# Estimates from a network trained on simulations for possibly hypothetical materials

CsLaP₂S₆ in No. 14 by ML-r2SCAN+rVV10 -> electron effective mass m* 8.7 m_e
Zn₉Bi₈Sb₄O₁₈F₁₈ in No. 15 by ML-r2SCAN -> electron effective mass m* 1.09 m_e
Zn₄Fe₁₉O₃₂ in No. 8 by ML-r2SCAN+U -> electron effective mass m* 2.38 m_e
RaBaBr₄ in No. 166 by ML-r2SCAN+rVV10 -> electron effective mass m* 0.45 m_e